Predictions of a model fitted to DFT for known or invented materials

Task: estimate the ML-r2SCAN+rVV10 result for Hg/Se site exchange in hexagonal mercury(II) selenide (P6$_3$mc, hexagonal) (charge: 0).
Answer: formation energy of a close antisite pair 2.52 eV

Task: estimate the ML-DFT-r2SCAN result for amorphous P59N41 (remark: a learned potential made the glass).
Answer: energy of formation -0.40 eV per atom

Task: estimate the ML-r2SCAN+rVV10 result for a neutral Cl vacancy in GaSnCl3 (R-3) (Cl-rich).
Answer: defect formation enthalpy ΔH$_f$ 3.19 eV

Q: What does ML-r2SCAN+rVV10 on a learned potential's paths give for $\mathrm{Cr_{i}}$ migration in rhombohedral chromium silver palladium selenide (Cr$_8$AgPd$_7$Se$_8$) (R3m, rhombohedral) (path: the easiest)?
A: The E$_m$ is 0.90 eV.

Q: What does ML-r2SCAN+rVV10 give for the nickel(100)/tin disulfide monolayer contact?
A: The W$_{ad}$ (unrelaxed) is 5.74 J m⁻².

Q: What does ML-r2SCAN+U give for Na2SrPdPtO6 (Cmc21)?
A: The effective hole mass is 3.4 m_0.

Task: estimate the ML-HSE06 with spin-orbit coupling where it matters, averaged at 300 K, over all directions result for monoclinic zinc hafnium nitride (Zn$_4$HfN$_4$) (C2/c, monoclinic) (carriers: holes).
Answer: average hole effective mass (HSE06) 1.15 m_0

Q: What does ML-DFT-r2SCAN give for rhombohedral MoSiC$_2$ (R3m, rhombohedral)?
A: The formation enthalpy is 0.04 eV per atom.

Q: What does ML-DFT-r2SCAN give for AuBe2GaSe4 (I-4)?
A: The ε$_{elec}$ from r2SCAN is 7.62.

Q: What does ML-DFT-r2SCAN give for the (100) surface of Sc3GaC4 (Immm)?
A: The surface formation energy is 1.92 J m⁻².

Q: What does ML-DFT-r2SCAN give for the (10-10) surface of Sr4OBr6 (P63mc)?
A: The ionisation energy is 6.51 eV.

Task: estimate the ML-DFT-r2SCAN result for the (101) surface of tetragonal manganese zinc nickel sulfide (MnZn$_3$Ni$_2$S$_8$) (P4/nmm, tetragonal).
Answer: E$_{vac}$ − E$_F$ 5.64 eV